These calculated values have been blurred a little, so none is exact

The Ta_Hf substitutional defect directly beside one Al atom in place of a host Hf atom in o-HfO2 (space group Pca21) was studied in approximate HSE06, where its transition level above valence band (+1/0) equals 0.93 eV.